SrNb2O6 in Pbam, (021) surface by ML-RPBE => RPBE adsorption energy of OH 1.48 eV
SrScP in P4/nmm, (100) surface by an ML model of the study of adsorption in HSE06+D4 (starting from r²SCAN's structures) => NH3 adsorption energy (HSE06+D4) -1.24 eV
Ni2RhTa(112) slab in I4/mmm, no. 139 by an ML model of the study of adsorption in HSE06 (starting from r²SCAN's structures) => COOH adsorption energy (HSE06) -1.72 eV
CaCdTe2(112) slab in P-4m2, no. 115 by an ML model of the study of adsorption in HSE06 (starting from r²SCAN+rVV10's structures) => CO adsorption energy (HSE06) -0.30 eV
Cu3Ni7RuSr3(121) slab in I4/m, no. 87 by ML-RPBE => RPBE adsorption energy of CO -1.99 eV
Al2Ta(013) slab in Pnma, no. 62 by ML-BEEF-vdW, on RPBE's structures => energy of adsorption Ead of hydrogen at the BEEF-vdW level -0.55 eV
AlB12Be2Y(100) slab in C2/c, no. 15 by ML-RPBE => RPBE adsorption energy of CO -1.21 eV
Ca3Ga4In4(010) slab in Immm, no. 71 by an ML model of the study of adsorption in HSE06+D4 (starting from r²SCAN's structures) => H2O adsorption energy (HSE06+D4) -0.84 eV
H8N4TeZn(10-1) slab in P2_1, no. 4 by ML-RPBE => Cl adsorption energy (RPBE) -0.10 eV
CaNi4Si6(001) slab in I-42m, no. 121 by ML-RPBE => RPBE adsorption energy of CH3 0.23 eV
CaGeNa2O4(10-1) slab in Pc, no. 7 by ML-RPBE => H adsorption energy (RPBE) 0.76 eV
CoRhSi2 in P21/m, (001) surface by ML-RPBE => H adsorption energy (RPBE) -0.29 eV
La7Te(110) slab in Cmcm, no. 63 by ML-RPBE => O adsorption energy (RPBE) -3.10 eV
As3Li5MgZn(10-10) slab in P6_3mc, no. 186 by an ML model of the study of adsorption in HSE06+D4 (starting from r²SCAN+rVV10's structures) => sulfur adsorption energy E_ads at the HSE06-D4 level -0.79 eV
Fe7LaNi(-111) slab in P1, no. 1 by an ML model of the study of adsorption in HSE06 (starting from r²SCAN's structures) => oxygen adsorption energy calculated with the HSE06 hybrid functional -1.80 eV
BiNbO4(10-10) slab in P6_3, no. 173 by ML-RPBE => H adsorption energy (RPBE) 0.38 eV